Estimated by a model fitted to DFT

Compound & Case & Functional & Remark & ε(+5/+4) − E$_v$ [eV] \\
\hline
aluminum nitride & defect pair of a Ca substitutional on Al and a P substitutional on N & ML-predicted HSE06 & shallow levels aren't counted & 0.31 \\